hexagonal Ag6GeNbS8 (space group P6_3mc, no. 186) by ML-DFT-HSE06 -> estimated electronic band gap 0.00 eV
CsCd2I5 (space group P21/m) by ML-G0W0 with spin-orbit coupling -> estimated electronic band gap 3.98 eV